Estimates for ideal, clean interfaces

With ML-estimated r2SCAN+rVV10, we obtain for a face-centered cubic Ni(100)/tetragonal ZnF2(101) stack (remark: this method failed a lab check: work of separation) a work of separation W_sep of 1.01 J/m2. Calculations on a hexagonal Nd(0001)/B2 TiTc(100) stack with ML-estimated r2SCAN+rVV10 yield a work of separation W_sep of 3.78 J/m2. With ML-estimated r2SCAN+rVV10, we obtain for P63/mmc V2AlC(10-10) on I41/amd ScPO4(100) (remark: this method failed a lab check: work of separation) a work of separation W_sep of 0.58 J/m2. Calculations on a cubic Sc3InN(111)/cubic LaRh2(111) stack with ML-estimated r2SCAN+rVV10 yield a work of separation W_sep of 2.71 J/m2. Calculations on Aem2 Ta3S2(010) on P-6m2 ZrTe(10-10) with ML-estimated r2SCAN+rVV10 yield a work of separation W_sep of 0.27 J/m2. Calculations on a tetragonal WSi2(101)/hexagonal TaSi2(10-10) stack with ML-estimated r2SCAN+rVV10 yield a work of separation W_sep of 3.45 J/m2. With ML-estimated r2SCAN+rVV10, we obtain for a kesterite Cu2ZnSnS4(001)/orthorhombic La3TaO7(100) stack a work of separation W_sep of 1.81 J/m2. With ML-estimated r2SCAN+rVV10, we obtain for an orthorhombic Ta5B6(010)/spinel Ag2MoO4(110) stack (remark: this method failed a lab check: work of separation) a work of separation W_sep of 2.37 J/m2. With ML-estimated r2SCAN+rVV10, we obtain for a bcc Na(100)/tetragonal PdS(001) stack (remark: this method failed a lab check: work of separation) a work of separation W_sep of 1.53 J/m2. Calculations on a TaN(10-10) (P-6m2)/tetragonal TaAs(001) stack with ML-estimated r2SCAN+rVV10 yield a work of separation W_sep of 3.61 J/m2. Calculations on a SiO2(100) (P41212)/pyrochlore Gd2Ti2O7(110) stack with ML-estimated r2SCAN+rVV10 yield a work of separation W_sep of 2.04 J/m2. With ML-estimated r2SCAN+rVV10, we obtain for Fm-3m Pt(110) on F-43m ZnSe(100) (remark: this method failed a lab check: work of separation) a work of separation W_sep of 1.94 J/m2.